Surrogate-model predictions for real and hypothetical materials

compound & symmetry & system & functional & remark & result \\
\hline
NaMgH3 & Pnma & (101) surface & ML-r2SCAN & - & specific surface energy 0.52 J/m2 \\
Rb3AsO3S & R3c, #161 & - & ML-HSE06 & - & estimated band gap Eg 4.59 eV \\
Bi0.42Ge0.39La0.19O1.695 glass & - & - & ML-r²SCAN+rVV10 & a learned potential made the glass & formation energy -1.98 eV atom⁻¹ \\
amorphous Ti68Bi32 oxide & - & - & ML-r²SCAN with HSE06's shift & a learned potential made the glass; this method failed a lab check & estimated optical band gap (Tauc) 3.68 eV \\
RbCuS (100) surface & Pnma, #62 & - & ML-r2SCAN & - & ionisation energy 3.15 eV \\
Y6Mg5Be4S18 (100) surface & P-1, #2 & - & ML-r2SCAN & - & ionisation energy 5.99 eV \\
Si0.57Mg0.27Ge0.16O1.73 glass & - & - & ML-r2SCAN & a learned potential made the glass & static dielectric constant ε0 5.88 \\
TaRh6P4 (0001) surface & R-3m, #166 & - & ML-r2SCAN & - & vacuum work function 5.00 eV \\
AgCuBeSiTe4 & Pc & interstitial H & an ML model of the study of a defect (r²SCAN, against HSE06's band edges) & further charges may be stable & defect formation energy (DFE) with EF at the center of the band gap, under defect-favoring growth conditions 1.40 eV \\
Ce2GeAt2 & P-3m1 & - & ML-r²SCAN+rVV10 & - & average electron effective mass 0.61 mₑ \\
phosphorene monolayer contacted by IrTe2 & - & - & ML-r²SCAN+rVV10 & - & energy per unit area to separate the interface into unrelaxed slabs 0.33 J/m2 \\
rhombohedral TiNb3O6 (10-11)/hexagonal CuScO2 (11-22) heterojunction, lattice match 2 & - & - & ML-r²SCAN+rVV10 with HSE06 band edges & - & valence band offset of the film with respect to the substrate 0.61 eV \\
Li3Sc5S8 & R-3m, #166 & - & ML-r²SCAN+rVV10 & - & heat of formation -2.08 eV atom⁻¹ \\
PbTiO3/SrGeO3 interface (substrate: NdGaO3(001)) & - & - & an ML model of a dielectric-dependent hybrid with spin–orbit coupling & this method failed a lab check & valence band offset of the first layer with respect to the second layer 1.21 eV \\
largely disordered CdTc/amorphous HfO2, interfacial oxygen 4.5 nm⁻² & - & - & ML-r2SCAN & a learned potential made the glass; this method failed a lab check & effective work function (EWF) 4.66 eV \\
Be3As2 (beryllium arsenide) & P-3m1, #164 & - & ML-r2SCAN & - & hole effective mass mp* 0.304 mₑ \\
Na2SiS3 & P2/m, #10 & - & ML-r2SCAN & - & heat of formation -1.18 eV atom⁻¹ \\
Sr4LaPSe4 (101) surface & P4_2/m, #84 & - & ML-r²SCAN+rVV10 & - & specific surface energy 0.69 J/m2 \\
NaBaB3O6 & C2221 & (111) surface & ML-r2SCAN & - & ionisation energy 5.37 eV \\
BaCuSi3Sn3Ru & Cmc2_1, #36 & - & ML-r2SCAN & - & incompressibility 78 GPa \\
2L-TeO2 & - & - & ML-r²SCAN+rVV10 & this method failed a lab check & work of separation 0.448 J/m2 \\
AgScSbS4 & Pmma, #51 & - & ML-r2SCAN & - & elastic shear modulus 19.9 GPa \\
Cs2Se2S & Cmc2_1, #36 & - & ML-r²SCAN+rVV10 & - & average electron effective mass 0.64 mₑ \\
Zr3Ta2SiB8 & P-6m2 & - & ML-r2SCAN & - & ωp 3.82 eV \\
ZrCu2Hg6 & R-3m, #166 & - & ML-r2SCAN & - & heat of formation 0.02 eV atom⁻¹ \\
β-(Al0.75In0.25)2O3/β-Al0.5In0.5GaO3 interface (substrate: β-AlGaO3(001)) & - & - & an ML model of a dielectric-dependent hybrid with spin–orbit coupling & this method failed a lab check & valence band offset of the first layer with respect to the second layer -0.49 eV \\
Al3Sc (111) on In2O3 (11−20) (corundum structure) & - & - & ML-r²SCAN+rVV10 with HSE06 band edges & - & electron injection barrier -0.74 eV \\
Sr3O2(OH)2·H2O & P4_2/nmc, #137 & - & ML-r²SCAN, over all directions & - & average electron effective mass 0.50 mₑ \\
YB12–diamond (110) interface & - & - & ML-r2SCAN & - & interfacial energy γ 3.53 J/m2 \\
Ti2Si3Cu (102) surface & P4/mmm, #123 & - & ML-r2SCAN & - & vacuum work function 4.40 eV \\
KSnBi & Imm2, #44 & 300 K & ML-r²SCAN+rVV10 & - & kL (no isotope scattering) 0.49 W/(m·K) \\
CdHf/amorphous ZrO2, interfacial oxygen 7 nm⁻² & - & - & ML-r2SCAN & a learned potential made the glass; this method failed a lab check & effective work function (EWF) 3.71 eV \\